Estimated by a model fitted to DFT

Crystal & Functional & Remark & Work of separation W_sep [J/m2] \\
\hline
KZnF3(110) on LaFeO3(100) & ML-r²SCAN+rVV10 & - & 1.97 \\
RuAl2(101) on Ba4As2O(001) & ML-r²SCAN+rVV10 & - & 1.02 \\
hexagonal Co(0001) on NbAs(001) & ML-r²SCAN+rVV10 & - & 4.39 \\
PtAl(100) on KI(100) & ML-r²SCAN+rVV10 & this method failed a lab check: work of separation & 0.61 \\
CuAlTe2(103) on KCl(110) & ML-r²SCAN+rVV10 & - & 0.26 \\
PtAl(110) on Nb5Si3(100) & ML-r²SCAN+rVV10 & - & 3.76 \\
NbB(010) on HfGe2(021) & ML-r²SCAN+rVV10 & - & 3.69 \\
Hf5Si3(0001) on AgScSe2(10-10) & ML-r²SCAN+rVV10 & this method failed a lab check: work of separation & 2.38 \\
Au(111) on B-ended ScB2(0001) (aluminium diboride structure) & ML-r²SCAN+rVV10 & this method has passed no lab check, and failed one on pairs that react & 2.66 \\
Fm-3m Au(100) on Cmce KO(010) & ML-r²SCAN+rVV10 & this method failed a lab check: work of separation & 0.66 \\
Pnma CaTiO3(010) on Fm-3m NaH(100) & ML-r²SCAN+rVV10 & - & 0.85 \\
TiN(001) on RuB2(210) (ruthenium diboride structure) & ML-r²SCAN+rVV10 & this method has passed no lab check, and failed one on pairs that react & 1.85 \\